## RuB2/AlGaSb2(110) Schottky junction
ML-r²SCAN with HSE06 band edges results
remark: this method failed a lab check
electron barrier: 0.3 eV

## amorphous Si66Hf27Zn7 oxide
ML-r²SCAN+rVV10 results
remark: a learned potential made the glass
density: 4.1 g/cm³